Estimates for ideal, clean interfaces

film of Pnma diniobium carbide (011) on C2/m manganese phosphorus trisulfide (001) / surrogate r2SCAN+rVV10 (remark: this method failed a lab check: work of separation) / work of separation: 1.79 J/m²